- ScZr2Cu2 (space group P4/mbm): an ML model of the bands' velocities (r2SCAN, with PBEsol's spin-orbit correction) unscreened plasma frequency ωp from the r²SCAN functional 2.46 eV
- GaNaP10Tc6 (space group P-4n2): ML-DFT-HSE06 predicted bandgap energy 0.52 eV